Estimates for ideal, clean interfaces

crystal	method	remark	work of separation [J m⁻²]
I4/mcm Zr2Ni(110) on P63/mmc ZrNi3(0001)	ML-r2SCAN+rVV10	-	4.6
cubic NbC(100) on a hexagonal Ta2GaC(0001) substrate	ML-r2SCAN+rVV10	-	4.19
rhombohedral LiPb(11-20) on an orthorhombic Ba2ZnSb2(010) substrate	ML-r2SCAN+rVV10	this method failed a lab check: work of separation	0.63
CsCl-type TbMg(100) on an orthorhombic perovskite BaTiO3(100) substrate	ML-r2SCAN+rVV10	this method failed a lab check: work of separation	2.77
tetragonal Hf2Ge(112) on a rhombohedral B6As(0001) substrate	ML-r2SCAN+rVV10	this method failed a lab check: work of separation	3.94
orthorhombic CaBr2(100) on a cubic SrO(100) substrate	ML-r2SCAN+rVV10	-	0.23
rhombohedral NiS(10-11) on a tetragonal Bi2O2Se(103) substrate	ML-r2SCAN+rVV10	this method failed a lab check: work of separation	0.67
orthorhombic Si2N2O(100) on a trigonal MgI2(0001) substrate	ML-r2SCAN+rVV10	-	0.22
inverse perovskite Ti3AlN(100) on a cubic TmMg(100) substrate	ML-r2SCAN+rVV10	-	2.53
tetragonal PaAs2(001) on an orthorhombic Sr3As4(110) substrate	ML-r2SCAN+rVV10	this method failed a lab check: work of separation	0.78
hexagonal WC(10-11) on a CsCl-type PrMg(100) substrate	ML-r2SCAN+rVV10	-	3.43
Li(110) on B-terminated CuAl2-structured W2B(001)	ML-r2SCAN+rVV10	this method has passed no lab check, and failed one on pairs that react	2.49